# Neural-network predictions (not calculations)

Ra2V3O9 (1 0 -1) (space group P21), from the bulk band edges by ML-hybrid DFT (HSE06) => E_vac − E_VBM 6.35 eV
Ba2TeCl2 (1 0 3) (space group I4/mmm), from the bulk band edges by ML-hybrid DFT (HSE06) => E_vac − E_VBM 4.66 eV
SrC2 (space group C2/c), (10-1) surface, from the bulk band edges by ML-DFT (r2SCAN) => E_vac − E_VBM 5.17 eV
SrMgTi2S6 (2 0 -1) (space group C2/c), from the bulk band edges by ML-DFT (r2SCAN) => E_vac − E_VBM 6.33 eV
Sr2NiTeO6 (10-14) (space group R-3m), from the bulk band edges by ML-hybrid DFT (HSE06) => E_vac − E_VBM 6.08 eV
YAl2BO6 (10-14) (space group R-3c), from the bulk band edges by ML-DFT (r2SCAN) => E_vac − E_VBM 7.48 eV
RbNa2AuO2 (space group Pnnm), (011) surface, from the bulk band edges by ML-DFT (r2SCAN) => E_vac − E_VBM 2.53 eV
CsVO3 (0 1 0) (space group Cm), from the bulk band edges by ML-DFT (r2SCAN) => E_vac − E_VBM 6.28 eV
Ba3AlSb3 (0 0 1) (space group Cmce), from the bulk band edges by ML-hybrid DFT (HSE06) => E_vac − E_VBM 3.40 eV
Mg3(AsO4)2 (0 1 0) (space group P21/c), from the bulk band edges by ML-hybrid DFT (HSE06) => E_vac − E_VBM 8.26 eV
Ca2VN3 (space group C2/c), (001) surface, from the bulk band edges by ML-hybrid DFT (HSE06) => E_vac − E_VBM 5.07 eV
NaO3 (1 0 0) (space group C2/m), from the bulk band edges by ML-r2SCAN+rVV10 => E_vac − E_VBM 5.50 eV
Na2ZnBr4 (0 1 0) (space group Pnma), from the bulk band edges by ML-hybrid DFT (HSE06) => E_vac − E_VBM 7.70 eV
MgBiFeS4 (1 0 0) (space group C2/m), from the bulk band edges by ML-DFT (r2SCAN) => E_vac − E_VBM 5.83 eV
Ag4SiP8 (1 1 2) (space group I41/a), from the bulk band edges by ML-r2SCAN+rVV10 => E_vac − E_VBM 5.41 eV
Sr2ScRuO6 (1 0 -1) (space group P21/c), from the bulk band edges by ML-DFT (r2SCAN) => E_vac − E_VBM 5.55 eV
TiIn2BaAs4 (space group I-42m), (101) surface, from the bulk band edges by ML-hybrid DFT (HSE06) => E_vac − E_VBM 4.32 eV
Ca2V2O7 (0 0 1) (space group C2), from the bulk band edges by ML-DFT (r2SCAN) => E_vac − E_VBM 7.65 eV
AlH3 (10-11) (space group P-3c1), from the bulk band edges by ML-hybrid DFT (HSE06) => E_vac − E_VBM 7.72 eV
SnSb2Te4 (10-10) (space group R-3m), from the bulk band edges by ML-r2SCAN+rVV10 => E_vac − E_VBM 4.43 eV
Ag3InF7 (space group P31), (10-10) surface, from the bulk band edges by ML-hybrid DFT (HSE06) => E_vac − E_VBM 7.75 eV
NaLiY2S4 (space group Imma), (001) surface, from the bulk band edges by ML-hybrid DFT (HSE06) => E_vac − E_VBM 5.68 eV
KNiF3 (01-12) (space group R-3m), from the bulk band edges by ML-r2SCAN+U => E_vac − E_VBM 6.36 eV
Zn2Cd4Si6As9P3 (1 1 -1) (space group C2/c), from the bulk band edges by ML-r2SCAN+rVV10 => E_vac − E_VBM 5.13 eV